According to ML-r2SCAN+rVV10, Ge10H14Nd2CdBr4N2O4 (P-1) has an effective hole mass of 2.85 mₑ.
According to ML-DFT-r2SCAN, the monoclinic CsScGe2O6(101) surface (C2/c) has a VBM depth below vacuum of 6.10 eV.
At the ML-DFT-HSE06 level, amorphous SiTaOxNy (Si:Ta = 79:21, O:N = 60:40) (remark: a learned potential made the glass) shows a predicted band gap including tail states of 3.25 eV.
According to ML-r2SCAN+rVV10, the cubic LiNbOsGe(110) surface (F-43m) (from the bulk band edges) has a VBM depth below vacuum of 3.70 eV.
According to ML-DFT-r2SCAN, the Ge–Ba antisite pair in cubic Sc4Ba7Ge6 (Im-3m) (charge: 0) has a swap energy ΔE_swap for two nearby atoms of 2.93 eV.
According to ML-r2SCAN+rVV10, the interface between TiN(001) and rutile-type RuO2(100) (remark: this method failed a lab check) has an interfacial cleavage energy of 2.67 J m⁻².
At the ML-DFT-HSE06 level, Hf7W(P2O7)8 (P1) shows a predicted band gap of 2.07 eV.
According to ML-DFT-r2SCAN, Au5Sn on AlGaSb2(001) has an energy per unit interface area of 0.07 J m⁻².
According to ML-r2SCAN+rVV10 with HSE06 band edges, F on S's site in BiInS3 (P21/m) (in the growth that favours it most) (remark: further charges may be stable) has a formation energy with the Fermi level at midgap of 0.09 eV.
At the ML-DFT-r2SCAN level, the tetragonal Y3SiN4H(112) surface (I4/mcm) shows a surface formation energy of 1.58 J m⁻².
At the ML-r2SCAN+rVV10 with HSE06 band edges level, Gd3BiO3(100) contacted by NbAu2(10-10) (remark: this method failed a lab check; 4f levels left out) shows an electron barrier height of 0.86 eV.
According to ML-DFT-r2SCAN, rhombohedral Sr6Ag5Bi (R-3) has a predicted band gap of 0.00 eV.
At the ML-r2SCAN+rVV10 with HSE06 band edges level, P63mc BeO(10-10) on F-43m InP(111)B shows an Ev(BeO) - Ev(InP) of -3.58 eV.
According to ML-r2SCAN+rVV10, orthorhombic Na2CuVSe4 (Fddd) has an effective hole mass of 1.44 mₑ.
According to ML-r2SCAN+rVV10, monoclinic Ba5ScSe6 (C2/m) has an enthalpy of formation of -2.24 eV/atom.
According to ML-DFT-r2SCAN, monoclinic La5Ga3PN10 (P2/c) has a Drude plasma energy ħΩ_p of 1.42 eV.
According to ML-r2SCAN+rVV10, amorphous In0.13Ge0.05As0.11Te0.71 (remark: a learned potential made the glass) has a modulus of elasticity of 21.4 GPa.
At the ML-DFT-r2SCAN level, amorphous SiO2/HfO2 with an oxide layer of 75% Ti and 25% Zr (remark: a learned potential made the glass; this method failed a lab check; the HfO2 is largely crystalline) shows a Vth change of -0.066 V.
According to an ML model of a dielectric-dependent hybrid + SOC, the β-Al0.75In0.25GaO3/β-Al0.75In0.5Ga0.75O3 heterojunction on β-Ga2O3(−201) (remark: this method failed a lab check) has an Ev(β-Al0.75In0.25GaO3) - Ev(β-Al0.75In0.5Ga0.75O3) of -0.26 eV.
At the ML model of a dielectric-dependent hybrid + SOC level, the β-In0.25Ga1.75O3/β-Al0.25In0.5Ga1.25O3 heterojunction on β-AlIn0.25Ga0.75O3(001) (remark: this method failed a lab check) shows an Ev(β-In0.25Ga1.75O3) - Ev(β-Al0.25In0.5Ga1.25O3) of -0.20 eV.
At the ML-r2SCAN+rVV10 with HSE06 band edges level, an InGaAs2(001) [zincblende (100)]/MoSe2(0001) junction shows an Ev(InGaAs2) - Ev(MoSe2) of 0.89 eV.
At the ML-r2SCAN with HSE06's shift level, amorphous Si39P33Ta28 oxide (remark: a learned potential made the glass; this method failed a lab check) shows a predicted Tauc gap of 5.06 eV.
At the ML-DFT-r2SCAN level, a neutral In-site vacancy in orthorhombic In2GeSe (Cmcm) (In-rich conditions) shows an energy of formation of 1.50 eV.
At the ML-DFT-r2SCAN level, Mn7GeN2 (P4/mmm) shows a rigidity modulus of 73 GPa.
According to ML-DFT-r2SCAN, amorphous Si0.59K0.27P0.1Na0.04O1.585 (remark: a learned potential made the glass) has a static dielectric constant ε0 of 5.37.
At the ML-r2SCAN+rVV10 level, Na4SrP2 (R-3m) shows a predicted band gap of 1.34 eV.
According to ML-r2SCAN+rVV10, the rhombohedral YScP2(0001) surface (R3m) has a surface formation energy of 1.88 J m⁻².
At the ML-r2SCAN+rVV10 level, TiAl3(101) on top of VH2(111) (remark: this method failed a lab check) shows a work of separation (WoS) of 2.61 J m⁻².
At the ML-DFT-r2SCAN level, tetragonal NaLu2Ga3Ti2O12 (I41/acd) shows an enthalpy of formation of -2.94 eV/atom.
At the ML model of a dielectric-dependent hybrid + SOC level, the K0.5Ag0.5NbO3/YScO3 heterojunction on Sr0.5Pb0.5Hf0.5Sn0.5O3(001) (remark: this method failed a lab check) shows an Ev(K0.5Ag0.5NbO3) - Ev(YScO3) of 0.44 eV.
According to ML-r2SCAN+rVV10, the triclinic C24H30Fe4O14(001) surface (P-1) has a VBM depth below vacuum of 3.97 eV.
At the ML model of a learned potential level, amorphous Si0.7Ta0.19Sr0.11O1.985 shows a specific mass of 3.47 g/cm3.